{"compound": "In5NiSn3Se7", "space_group": "#12", "method": "ML-r2SCAN", "magnetic moment per atom [μB per atom]": 0.000}
{"compound": "InBr3", "space_group": "#14", "method": "ML-r2SCAN+rVV10", "valence-band separation Ev1 − Ev2 [eV]": 0.002}
{"compound": "Pd2Fe5B4", "space_group": "#69", "method": "ML-r2SCAN", "smallest principal Drude plasma energy ħω_p [eV]": 2.84}
{"compound": "N3NiIrCuSn3", "space_group": "#174", "method": "ML-r2SCAN", "−ε′/ε″ (633 nm)": 0.03}
{"compound": "DyRu3C", "space_group": "#221", "method": "ML-r2SCAN", "figure of merit ρ0λ [×10⁻¹⁶ Ω m²]": 12.8}
{"compound": "CsGaCrGeI6", "space_group": "#87", "method": "ML-r2SCAN+rVV10", "energy gain of the FM state over the most stable alternative spin configuration [meV per magnetic atom]": 1}
{"compound": "La2DyAsO6", "space_group": "#36", "method": "ML-r2SCAN", "me*[001] [m_0]": 1.32}
{"compound": "Ni31Si", "space_group": "#139", "method": "ML-r2SCAN", "spin-orbit-corrected formation energy per atom [eV per atom]": -0.05}